Surrogate-model predictions

When CuAu(101) on W-terminated W2B(001) is calculated with ML-estimated r2SCAN+rVV10 (remark: this method has passed no lab check, and failed one on pairs that react), the separation work is 4.17 J/m2.
We ran ML-estimated r2SCAN+rVV10 on the monoclinic Cu2GeS3(010)/monoclinic Ga2Se3(010) interface and found that its ideal work of separation (W_sep) is 1.11 J/m2.
We ran ML-estimated r2SCAN+rVV10 on the hexagonal WS2(0001)/trigonal Ac2O3(0001) interface and found that its ideal work of separation (W_sep) is 0.83 J/m2.
When the tetragonal CdAs2(110)/hexagonal InN(10-10) interface is calculated with ML-estimated r2SCAN+rVV10, the ideal work of separation (W_sep) is 1.14 J/m2.
We ran ML-estimated r2SCAN+rVV10 on the β-W(110)/cubic SrCl2(110) interface (remark: this method failed a lab check: work of separation) and found that its ideal work of separation (W_sep) is 1.23 J/m2.
When the cubic LuMg(100)/hexagonal ZrB2(11-20) interface is calculated with ML-estimated r2SCAN+rVV10, the ideal work of separation (W_sep) is 3.86 J/m2.
We ran ML-estimated r2SCAN+rVV10 on Fm-3m LaSb(100) on Pm-3m SrTiO3(110) (remark: this method failed a lab check: work of separation) and found that its ideal work of separation (W_sep) is 1.04 J/m2.
We ran ML-estimated r2SCAN+rVV10 on Fm-3m NbN(100) on R-3m AgScO2(0001) (remark: this method failed a lab check: work of separation) and found that its ideal work of separation (W_sep) is 1.35 J/m2.
We ran ML-estimated r2SCAN+rVV10 on the D03 LaMg3(110)/cubic NiMnSb(111) interface and found that its ideal work of separation (W_sep) is 2.25 J/m2.
When Pm-3m MgAg(110) on I4/mmm TiGa3(112) is calculated with ML-estimated r2SCAN+rVV10, the ideal work of separation (W_sep) is 1.88 J/m2.
When the rutile RuO2(110)/tetragonal RbN3(101) interface is calculated with ML-estimated r2SCAN+rVV10 (remark: this method failed a lab check: work of separation), the ideal work of separation (W_sep) is 0.82 J/m2.
When Fm-3m YB12(111) on P63/mmc Ti2InN(0001) is calculated with ML-estimated r2SCAN+rVV10, the ideal work of separation (W_sep) is 8.4 J/m2.
When Re(0001) on Y2SiO5(−111) is calculated with ML-estimated r2SCAN+rVV10 (remark: this method failed a lab check: a work of adhesion's change between two substrates), the separation work is 1.23 J/m2.
We ran ML-estimated r2SCAN+rVV10 on the bcc Na(110)/orthorhombic KAs(001) interface (remark: this method failed a lab check: work of separation) and found that its ideal work of separation (W_sep) is 0.27 J/m2.
We ran ML-estimated r2SCAN+rVV10 on Ce(001) on NbC(001) (remark: this method has passed no lab check, and failed one on pairs that react) and found that its separation work is 2.37 J/m2.
We ran ML-estimated r2SCAN+rVV10 on the trigonal Sb2Te(0001)/orthorhombic Pd3B(001) interface and found that its ideal work of separation (W_sep) is 1.47 J/m2.
We ran ML-estimated r2SCAN+rVV10 on the cubic VN(100)/orthorhombic Ir3Si4(100) interface and found that its ideal work of separation (W_sep) is 1.83 J/m2.
We ran ML-estimated r2SCAN+rVV10 on the cubic ScS(100)/orthorhombic AlGaN2(010) [wurtzite (10-10)] interface (remark: this method failed a lab check: work of separation) and found that its ideal work of separation (W_sep) is 1.43 J/m2.
When Fm-3m RbF(100) on Imma Zn2SnO4(001) [spinel (100)] is calculated with ML-estimated r2SCAN+rVV10, the ideal work of separation (W_sep) is 0.74 J/m2.
We ran ML-estimated r2SCAN+rVV10 on the cubic Cu3Au(100)/cubic HfB12(100) interface and found that its ideal work of separation (W_sep) is 3.85 J/m2.
We ran ML-estimated r2SCAN+rVV10 on the tetragonal K2PdCl4(001)/ε-ZnO2H2(001) interface and found that its ideal work of separation (W_sep) is 0.47 J/m2.
When the fcc Co(100)/rhombohedral Ga2O3(0001) interface is calculated with ML-estimated r2SCAN+rVV10 (remark: this method failed a lab check: work of separation), the ideal work of separation (W_sep) is 1.6 J/m2.
When the CsCl-type SmRh(110)/hexagonal Mo2GaC(10-12) interface is calculated with ML-estimated r2SCAN+rVV10, the ideal work of separation (W_sep) is 3.14 J/m2.
We ran ML-estimated r2SCAN+rVV10 on La(001) on Y2SiO5(001) (X2 oxyorthosilicate structure) (remark: this method failed a lab check: a work of adhesion's change between two substrates) and found that its separation work is 1.38 J/m2.